| formula | space group | case | functional | 50% thermal conductivity accumulation frequency [cm-1] |
|---|---|---|---|---|
| PdCr2O4 | I41/amd | at 300 K | ML-r2SCAN+U | 80 |
| YGaS₃ | R3m | at 300 K | ML-r2SCAN+rVV10 | 58 |
| YInTa₂O₈ | I-4m2 | at 300 K | ML-r2SCAN | 69 |
| GdGaSi₂O₇ | R-3 | at 300 K | ML-r2SCAN | 66 |
| Li₃GaH₄ | Cmcm | at 300 K | ML-r2SCAN | 63 |
| BaIn₂GeS₆ | P1 | at 300 K | ML-r2SCAN | 26 |
| MgHfN2 | I41/amd | at 300 K | ML-r2SCAN | 60 |
| Y(SeO₃)F | P-1 | at 300 K | ML-r2SCAN | 49 |
| ScGaF₆ | R-3 | at 300 K | ML-r2SCAN+U | 77 |
| CuMn₂GaS₄ | I-42m | at 300 K | ML-r2SCAN | 38 |
| wadeite-type Rb₂HfSi₃O₉ | - | at 300 K | ML-r2SCAN | 48 |
| K₂ZnS₂ | Ibam | at 300 K | ML-r2SCAN+rVV10 | 42 |
| YbBi₂O₄Br | P4/mmm | at 300 K | ML-r2SCAN | 60 |
| Pu₂NiO₆ | P4₂/mnm | at 300 K | ML-r2SCAN+U | 57 |
| ZnInGaTe₂Se₂ | P1 | at 300 K | ML-r2SCAN+rVV10 | 33 |
| HfTi₃O₈ | R-3m | at 300 K | ML-r2SCAN+rVV10 | 74 |
| Sr3Ge2O7 | Cmc21 | at 300 K | ML-r2SCAN | 62 |
| SrCeMnCrO6 | Pc | at 300 K | ML-r2SCAN+U | 62 |
| pyrochlore Sm₂Tc₂O₇ | - | at 300 K | ML-r2SCAN | 52 |
| TmMgBi5O10 | Ibam | at 300 K | ML-r2SCAN | 37 |
| Sr2Pt3O8 | R-3m | at 300 K | ML-r2SCAN | 61 |
| Rb₂Cd₅As₄ | Cmcm | at 300 K | ML-r2SCAN | 23 |
| NiInYTe2Se2 | P1 | at 300 K | ML-r2SCAN+rVV10 | 29 |
| Sr₂P₂O₄Se | Pnma | at 300 K | ML-r2SCAN | 47 |
| NdYbO3 | Cmcm | at 300 K | ML-r2SCAN | 57 |
| BaCaCuO₃ | P-1 | at 300 K | ML-r2SCAN | 55 |
| Cs2MnBr5 | P4/mmm | at 300 K | ML-r2SCAN+U | 27 |
| Na₂LiCuO₂ | P4₂/mnm | at 300 K | ML-r2SCAN | 59 |
| CoCuInO₄ | P4₁ | at 300 K | ML-r2SCAN+U | 55 |
| In6Si3Ag6SnS19 | R3m | at 300 K | ML-r2SCAN | 21 |
| Rb2Zn3Se4 | Ibam | at 300 K | ML-r2SCAN | 33 |
| Sr₃B₂S₆ | C2/c | at 300 K | ML-r2SCAN+rVV10 | 45 |